At the ML-r2SCAN+rVV10 level, amorphous Mg38S62 (remark: a learned potential made the glass) shows a Young's modulus E of 46.4 GPa.

At the ML-r2SCAN+rVV10 level, amorphous B59Si41 oxynitride with 70% N (remark: a learned potential made the glass) shows a Young's modulus E of 138 GPa.